ML-r2SCAN+rVV10 gives amorphous Ti0.72Mg0.28O1.72 (remark: a learned potential made the glass) an energy of formation of -3.3 eV atom⁻¹.

ML-r2SCAN+U gives rhombohedral F6HgZn [R-3, no. 148] (temperature: 300 K) a lattice thermal conductivity κ_pure of isotopically pure material of 2.8 W/mK.

ML-HSE06+SOC predicts that the GaAs1−xPx (x = 0.1875)–GaAs1−xPx (x = 0.6875) heterointerface, (001) orientation, at the in-plane lattice constant of Al0.875Ga0.125P (remark: this method failed a lab check) has a valence-band offset (GaAs0.8125P0.1875 minus GaAs0.3125P0.6875) of 0.3 eV.

ML-DFT-LDA predicts that La2InC [P63/mmc] has a rigidity modulus of 20 GPa.